Surrogate-model predictions

{"formula": "monoclinic hafnium oxide", "sg": "P2_1/c", "case": "vacancy–In defect pair (Va_Hf–In_Hf)", "xc": "ML-HSE06 hybrid DFT", "remark": "shallow levels aren't counted", "transition level above valence band (0/-1) [eV]": 1.14}
{"formula": "4H-SiC", "sg": "P63mc", "case": "Si on C's site next to a vacancy of C", "xc": "surrogate HSE06 hybrid DFT", "binding energy (positive if they attract) (Si_C(0) + v_C(-2) → Si_C–v_C(-2)) [eV]": 1.37}